Estimates, from a fitted model

ML-estimated formation enthalpy per atom [eV atom⁻¹]
FeCu3BF11 = -2.26
Al$_{2}$CdSe$_{3}$S = -1.04
BeLi$_{2}$Cl$_{4}$ = -1.96
Ta$_{6}$KNCl$_{18}$ = -1.54
Ir$_{2}$Ca$_{2}$S$_{7}$ = -1.03
CdH$_{2}$ = 0.17
chromium dihydride (CrH$_{2}$) = -0.05
NaEr$_{2}$AsB$_{5}$F$_{27}$ = -3.21
Na0.8K0.2ClO3 = -0.78
NaH$_{3}$Cl$_{4}$ = -1.06
TePd$_{4}$ = -0.24
P$_{4}$Ge$_{3}$ = -0.09
Sn$_{4}$Al$_{11}$ = 0.01
germanium antimonide (GeSb) = -0.02
CaSiBO$_{4}$F = -3.32
LuTl4AgTe6S2 = -0.49
Ga$_{2}$V = -0.21
Pt$_{5}$Mn = -0.23
Cr0.1Os0.9O2 = -1.15
SnV$_{3}$Sb$_{2}$As = -0.28
sodium lutetium fluoride (NaLuF$_{4}$) = -3.97
cobalt(III) selenide (Co$_{2}$Se$_{3}$) = -0.37
P$_{2}$Au = -0.13
LiNaO = -1.74
Ca$_{0.4}$Eu$_{0.6}$Br$_{2}$ = -2.36
Sm$_{6}$TeO$_{12}$ = -3.37
tetragonal RbHCl$_{2}$ [I4/mcm, #140] = -1.53
W$_{4}$Ca = 0.16
Zr0.2V2.8O6 = -2.56
HoAs$_{2}$ = -1.05
orthorhombic MnClO$_{4}$ [Pnma, #62] = -0.75
europium(III) iodide (EuI$_{3}$) = -1.50